Rb5NiO4 (space group Pbca, orthorhombic) | ML-r²SCAN+U | modulus of rigidity 11.8 GPa